ML-hybrid DFT (HSE06) predicts that amorphous Si-Sr-Al-O (cation ratio Si:Sr:Al = 77:15:8) (remark: a learned potential made the glass) has an estimated E_g including tail states of 5.55 eV.

ML-r2SCAN+D3 predicts that amorphous S-Se-As-Sb (20 at.% Se, 16 at.% As and 4 at.% Sb, balance S) (remark: a learned potential made the glass) has an estimated band gap excluding tail states of 1.84 eV.

ML-hybrid DFT (HSE06) predicts that amorphous Te-Ta-Ga-Sb (25 at.% Ta, 25 at.% Ga and 6 at.% Sb, balance Te) (remark: a learned potential made the glass) has an estimated band gap excluding tail states of 1.87 eV.

ML-r2SCAN+D3 gives amorphous S-As (33 at.% As, balance S) (remark: a learned potential made the glass) an estimated band gap excluding tail states of 2.14 eV.